Estimated by a model fitted to DFT

ML-estimated r2SCAN+rVV10 gives a V<sub>3</sub>B<sub>4</sub>(001)/Rh(111) stack a work of separation of 5.47 J/m².
ML-estimated r2SCAN+rVV10 gives a CaCrO<sub>4</sub>(100)/NdPO<sub>4</sub>(001) stack a work of separation of 1.08 J/m².
ML-estimated r2SCAN+rVV10 predicts that an YGe(010)/RbPrSe<sub>2</sub>(0001) stack (remark: this method failed a lab check: work of separation) has a work of separation of 0.42 J/m².
ML-estimated r2SCAN+rVV10 predicts that an YF<sub>3</sub>(010)/InSb(100) stack has a work of separation of 0.28 J/m².
ML-estimated r2SCAN+rVV10 predicts that an InAs(110)/CsAuCl<sub>3</sub>(112) stack has a work of separation of 0.58 J/m².
ML-estimated r2SCAN+rVV10 gives Cmcm FeAl6(001) on Pm-3m Ni3Ge(110) a work of separation of 4.51 J/m².
ML-estimated r2SCAN+rVV10 predicts that a Ni<sub>3</sub>P(110)/MgI<sub>2</sub>(0001) stack (remark: this method failed a lab check: work of separation) has a work of separation of 0.34 J/m².
ML-estimated r2SCAN+rVV10 predicts that an YCu<sub>5</sub>(0001)/trigonal GeO<sub>2</sub>(10-10) stack (remark: this method failed a lab check: work of separation) has a work of separation of 3.15 J/m².
ML-estimated r2SCAN+rVV10 predicts that a LaZn<sub>5</sub>(11-21)/TiRe(100) stack has a work of separation of 3.81 J/m².
ML-estimated r2SCAN+rVV10 predicts that an Ac<sub>2</sub>O<sub>3</sub>(01-11)/cubic HfO<sub>2</sub>(111) stack has a work of separation of 1.38 J/m².
ML-estimated r2SCAN+rVV10 predicts that a Pt<sub>2</sub>Si(101)/NbSe<sub>2</sub>(0001) stack has a work of separation of 1.13 J/m².
ML-estimated r2SCAN+rVV10 gives a V<sub>3</sub>S(110)/NbTe<sub>4</sub>(110) stack a work of separation of 1.22 J/m².
ML-estimated r2SCAN+rVV10 predicts that an α-W(110)/Ru<sub>7</sub>B<sub>3</sub>(10-10) stack has a work of separation of 5.62 J/m².
ML-estimated r2SCAN+rVV10 gives a ScPt<sub>3</sub>(100)/ScGe<sub>2</sub>(010) stack a work of separation of 4.14 J/m².
ML-estimated r2SCAN+rVV10 gives Pm-3m LaPd3(110) on I41md NbP(101) a work of separation of 3.27 J/m².
ML-estimated r2SCAN+rVV10 gives a LuMg(110)/Xe(111) stack (remark: this method failed a lab check: work of separation) a work of separation of 0.19 J/m².
ML-estimated r2SCAN+rVV10 predicts that a NiSb(10-11)/Ru(10-10) stack has a work of separation of 3.32 J/m².
ML-estimated r2SCAN+rVV10 predicts that the LaAlO<sub>3</sub>(11−20) (rhombohedral perovskite type)/Ca(001) interface (remark: this method failed a lab check: a work of adhesion's change between two substrates) has a work of separation of 1.11 J/m².
ML-estimated r2SCAN+rVV10 predicts that a La<sub>2</sub>O<sub>2</sub>Te(103)/Mg<sub>2</sub>Si(110) stack has a work of separation of 1.12 J/m².
ML-estimated r2SCAN+rVV10 predicts that a TiGa<sub>3</sub>(001)/PtIn<sub>2</sub>(111) stack has a work of separation of 1.96 J/m².
ML-estimated r2SCAN+rVV10 predicts that P63/mmc NiAs(10-10) on R-3 Ba2BiSbO6(11-20) (remark: this method failed a lab check: work of separation) has a work of separation of 0.85 J/m².
ML-estimated r2SCAN+rVV10 gives a TaBO<sub>4</sub>(100)/YNiSb(110) stack a work of separation of 1.32 J/m².
ML-estimated r2SCAN+rVV10 predicts that a CuGaSe<sub>2</sub>(101)/LiZnP(110) stack has a work of separation of 0.67 J/m².
ML-estimated r2SCAN+rVV10 gives a Pt<sub>5</sub>Se<sub>4</sub>(001)/BP(100) stack (remark: this method failed a lab check: work of separation) a work of separation of 2.1 J/m².